# A fitted model's guesses (not simulated directly)

According to ML-r2SCAN with HSE06 band edges, V/H-terminated diamond(100) (remark: this method failed a lab check) has a ΦBn of 4.72 eV. According to ML-r2SCAN with HSE06 band edges, OsB2 on Si(001), with segregated Te (remark: this method failed a lab check) has a ΦBn of 0.34 eV.